Properties predicted by machine learning for known or invented materials (not first-principles results).

At the ML-r2SCAN level, CaPd3P (calcium palladium phosphide) in Aea2 shows a DOS at the Fermi level of 0.344 per eV per atom.
At the ML-r2SCAN level, MnCoSn8RuPt in I422 shows a DOS at the Fermi level of 0.323 per eV per atom.
At the ML-r2SCAN level, Sc5Fe4Ag intermetallic in P4/mmm shows a DOS at the Fermi level of 0.91 per eV per atom.
According to ML-r2SCAN, Cr4GaAs3Se10 in F-43m has a DOS at the Fermi level of 0.208 per eV per atom.
According to ML-r2SCAN, AcNiSb3 (actinium nickel antimonide) in Pbcm has a DOS at the Fermi level of 0.303 per eV per atom.
At the ML-r2SCAN level, Nb2VNi4Sn in I-43m shows a DOS at the Fermi level of 0.75 per eV per atom.
According to ML-r2SCAN, ScCoB3 (scandium cobalt boride) in Cmcm has a DOS at the Fermi level of 0.264 per eV per atom.
According to ML-r2SCAN, CaYRhGa2 intermetallic in C2/m has a DOS at the Fermi level of 0.557 per eV per atom.
According to ML-r2SCAN, Eu3Ni4Ge4 in I-43m has a DOS at the Fermi level of 0.88 per eV per atom.
According to ML-r2SCAN, TaNb2O6 in Pbcn has a DOS at the Fermi level of 0.249 per eV per atom.
According to ML-r2SCAN, YPd4AuHg intermetallic in Cmmm has a DOS at the Fermi level of 0.267 per eV per atom.
According to ML-r2SCAN, CrMn2Si3 (chromium manganese silicide) in Pmc21 has a DOS at the Fermi level of 0.342 per eV per atom.